Output of a DFT surrogate for real and hypothetical materials (not simulated directly):

We ran ML-DFT (r2SCAN) on Sn3In2SrGe3 [Cmmm, No. 65] and found that its enthalpy of formation is -0.10 eV per atom.